melt-quenched amorphous Si₂₇.₉Al₆.₆Y₄.₃O₃₉.₂N₂₂ by ML-hybrid DFT (HSE06) (remark: a learned potential made the glass) → predicted band gap Eg including band-tail states 4.54 eV
Ca₈Mg₇O₁₆Pb (Cm, No. 8) by ML-DFT (r2SCAN) → high-frequency dielectric constant ε∞ (r2SCAN) 3.75